Wherever a method is named below, the value is a machine-learned estimate of what it would give, not a calculation or measurement. Some random noise has been added.

The ML-estimated DFT-r2SCAN data give the work of adhesion (energy per area to part the interface into relaxed surfaces, leaving the impurity where the energy is lower) for β-silicon nitride-type Si<sub>3</sub>N<sub>4</sub>(10-10) coated with Ru(0001), with 5.7 atoms/nm² of O at the boundary (remark: not checked against measurements) as 1.19 J m⁻².
With ML-estimated DFT-r2SCAN, the relaxed separation energy per unit area for Tl(0001) in contact with TaN-terminated Ta<sub>2</sub>N(11-21) across an interface containing 8.8 atoms of Cl per square nanometre (remark: not checked against measurements) is 0.1 J m⁻².
Method: ML-estimated DFT-r2SCAN; property: work of separation (relaxed, with the impurity staying on whichever surface gives the lower energy); structure: an overlayer of Cd(0001) on HfC(001) with Al at a dose of 1.2e15 cm^-2 at the buried interface (remark: not checked against measurements); value: about 1.0 J m⁻².
[ML-estimated r2SCAN+rVV10] The separation energy per unit area (after relaxation, impurity kept on the side that minimizes the energy) for CuPd(110) bonded to YF<sub>3</sub>(001) with 1.3e15 O atoms per square centimetre in between (remark: this method failed a lab check: a work of adhesion's change between two substrates) is about 0.82 J m⁻².
ML-estimated DFT-r2SCAN puts the relaxed work of separation (cost per unit area of detaching the film, with the impurity on the more favourable face) for the Ru(0001)/rock salt-type TaN(001) interface after the addition of 8.3 atoms/nm² of Cl (remark: not checked against measurements) at 0.5 J m⁻².
